Learned estimates of DFT results for known or invented materials

| Formula | Symmetry | System | Theory | Remark | Result |
|---|---|---|---|---|---|
| WSe₂ monolayer/Ni (111) | - | - | ML-r²SCAN+rVV10 | - | W_ad (unrelaxed) 1.07 J/m2 |
| P-3m1 PdTe₂ (0001) grown on Fd-3m Ge (111) | - | - | ML-r²SCAN+rVV10 | this method failed a lab check | work of separation 1.24 J/m2 |
| Y₄RuNi₃ | P4/mmm, #123 | paired Ni-on-Ru and Ru-on-Ni antisites, charge: 0 | ML-r²SCAN | - | energy cost of swapping two nearby atoms -0.05 eV |
| Ca3Al2N4 | C2/c | Si on Al's site | ML-r²SCAN with HSE06 band edges | further charges may be stable | E(1+/0) - E_VBM 3.71 eV |
| (0 0 1)-oriented Ti₂MnRh₃ surface | P4/mmm, #123 | - | ML-RPBE | - | RPBE-calculated hydrogen adsorption energy ΔE_H* -0.38 eV |
| NaSbO₃/BaTiO₃ heterostructure on a (001) BaTiO₃ substrate | - | - | an ML model of a dielectric-dependent hybrid + spin-orbit coupling | this method failed a lab check | CBM of the second layer relative to the first layer 1.19 eV |
| Hg-doped Ru at 550 K | - | - | ML-r²SCAN | - | Gibbs free energy of grain boundary segregation -0.90 eV |
| I4₁/amd Sn (100) grown on Pnma NdBO₃ (101) | - | - | ML-r²SCAN+rVV10 | this method failed a lab check | work of separation 0.55 J/m2 |